# Values estimated by a neural network (not calculations)

Calculations on MgSiAs2 in I-42d with ML-r²SCAN yield a mean linear CTE at room temperature of 5.0 ppm/K.